# Properties predicted by machine learning for known or invented materials (not first-principles results)

Calculations on a Bi₂Te₃ (0001)/cubic CdS (110) junction with ML-r²SCAN+rVV10 (remark: this method failed a lab check) yield a work of separation of 0.27 J/m^2.
Calculations on Re (0001) on a Sr-terminated SrHfO₃ (101) substrate with ML-r²SCAN+rVV10 (remark: this method failed a lab check) yield a work of separation of 1.07 J/m^2.
Calculations on Al1 B2 O6 Sb1 in C2/m, no. 12 with ML-hybrid DFT (HSE06) yield an estimated energy band gap of 4.70 eV.
With ML-DFT (r2SCAN), we obtain for Y3Ge5 on c-BN(110) a γ_int of 2.78 J/m^2.
With ML-DFT (r2SCAN), we obtain for La2 Pt2 Zr1 in Immm, no. 71 a ħω_p of 3.57 eV.
Calculations on glassy Ti₀.₅₂Hf₀.₃₁Mg₀.₁₇O₁.₈₃ with ML-r²SCAN+rVV10 (remark: a learned potential made the glass) yield a mass per unit volume of 5.78 g/cm³.
Calculations on CoGa5Te8 in P-42m with ML-DFT (r2SCAN) (remark: without LO-TO splitting) yield a highest optical phonon frequency at Γ of 234 cm^-1.
With ML-r²SCAN+rVV10, we obtain for a Sb₂Te₃ (0001)/Ti₃AlN (100) junction (remark: this method failed a lab check) a work of separation of 1.54 J/m^2.